formula; space group; method; result
hexagonal Au1 Hf3; P6_3/mmc; ML-DFT-r2SCAN; imaginary part of the interband dielectric function at 0.5 eV 59
monoclinic Ge1 H4 Mo1 N2 O4; P2/c; ML-r2SCAN+rVV10; CB1–CB2 separation 0.02 eV